Approximate values from a learned model for possibly hypothetical materials

Os₂Co₃Se in P2₁, (110) facet by ML-DFT (r2SCAN) => surface energy per unit area 0.96 J m⁻²
C₂₆H₂₈N₄O₁₀ in P-1 by ML-hybrid DFT (HSE06) => predicted VBM–CBM gap 3.27 eV
AlSb(110) (F-43m) covered by Sc₂C(0001) (P-3m1) by ML-r²SCAN+rVV10 with HSE06 band edges (remark: this method failed a lab check) => electron injection barrier 0.82 eV
amorphous Nb67In20Ge13 oxide by ML-DFT (r2SCAN) (remark: a learned potential made the glass) => dielectric constant κ (static) 18.5
SrIrO₃ in C2/c, (010) facet by ML-RPBE => Cl adsorption energy (RPBE) -0.99 eV
La3YFe4O12 in Pm by ML-r²SCAN+U and HSE06 => high-frequency relative permittivity 5.15
Y₆NiSe₅ in C2/m, (20-1) facet by ML-r²SCAN+rVV10 => surface energy per unit area 0.94 J m⁻²
Ba4Cu3O6(O2) in Cmcm by ML-DFT (r2SCAN) => high-frequency relative permittivity 5.60
glassy Si₀.₅₁Y₀.₄₉O₁.₇₅₅ by ML-DFT (r2SCAN) (remark: a learned potential made the glass) => dielectric constant κ (static) 10.6
Cu₂CdGeTe₂Se₂ in Fmm2, In substituting for Cd (In_Cd) by ML-hybrid DFT (HSE06) (remark: further charges may be stable) => (+1/0) level relative to the valence band maximum 0.63 eV
ThGaO₂(O₂) in Cm by ML-DFT (r2SCAN) => formation energy -2.82 eV per atom
Sr3Mg2Zn7 in R-3m by ML-DFT (r2SCAN) => bulk modulus B0 43.9 GPa
Li₂O(110) covered by Cu(001) by ML-r²SCAN+rVV10 with HSE06 band edges => electron injection barrier 3.50 eV
2L-Bi₂SeTe₂ by ML-r²SCAN+rVV10 (remark: this method failed a lab check) => work of adhesion (Wad) 0.296 J m⁻²
amorphous Sb27Si11Se62 by ML-r²SCAN+D3 (remark: a learned potential made the glass) => predicted energy gap excluding band tails 1.75 eV
BaHf₀.₅Ti₀.₅O₃/SrSnO₃ interface grown on Ba₀.₅Pb₀.₅SnO₃(001) by an ML model of a dielectric-dependent hybrid with spin–orbit coupling (remark: this method failed a lab check) => valence-band edge of BaHf₀.₅Ti₀.₅O₃ above that of SrSnO₃ 0.53 eV
Gd₃InCN in P6₃mc, (10-10) facet by ML-DFT (r2SCAN) => workfunction 2.91 eV
InAl₂Sb₃ in Cc, Mg substituting for In (Mg_In) by ML-DD-RSH-CAM (remark: further charges may be stable) => acceptor ionization energy (0/−1) 0.00 eV
Nb₃Al₂ in P4/mbm by ML-r²SCAN+rVV10 => shear modulus μ 107 GPa
Ir(111) on IrO2(100) (rutile structure) by ML-r²SCAN+rVV10 (remark: this method failed a lab check) => separation work 2.80 J m⁻²
2L-LiNH₃Br by ML-r²SCAN+rVV10 (remark: this method failed a lab check) => work of adhesion (Wad) 0.303 J m⁻²
glassy Hf₀.₃₇Sc₀.₃₃Zr₀.₃O₁.₈₃₅ by ML-r²SCAN+rVV10 (remark: a learned potential made the glass) => tensile modulus 143 GPa
KGaTe₂ in I4/mcm by ML-DFT (r2SCAN) => electronic dielectric permittivity εel (r2SCAN meta-GGA) 6.75
2L-Cr₃S₄ by ML-r²SCAN+rVV10 (remark: this method failed a lab check) => work of adhesion (Wad) 0.366 J m⁻²